According to ML-r²SCAN+U, Ge$_4$Fe$_3$BiO$_{12}$ (No. 166) has a logarithmic volume derivative of the magnetic moment of 0.10.